Estimates from a network trained on simulations for materials that may not exist (not simulated directly):

Ag2BeSe4Sn (I-4), Al-on-Sn substitution | ML-r²SCAN+rVV10 with HSE06 band edges (remark: further charges may be stable) | transition level ε(0/1-) measured down from the CBM: 1.39 eV
Ag2F2O6Se2Zr (Cmce), Co-on-Zr substitution | ML-HSE (remark: further charges may be stable) | transition level ε(0/1-) measured down from the CBM: 3.31 eV
Cu3NbTe4 (P-43m), antisite Cu on the Nb sublattice | ML-r²SCAN+rVV10 with HSE06 band edges (remark: further charges may be stable) | transition level ε(0/1-) measured down from the CBM: 0.95 eV
Ag2FeIn7Se12Y2 (P-3), Se vacancy | ML-DD-RSH-CAM (remark: further charges may be stable) | transition level ε(0/1-) measured down from the CBM: 0.29 eV